Machine-learning estimates, not calculations

We ran ML-predicted r2SCAN+rVV10 on an orthorhombic NiSi(001)/hexagonal Hf₂S(101̄2) stack and found that its ideal work of separation (W_sep) is 3.46 J/m2.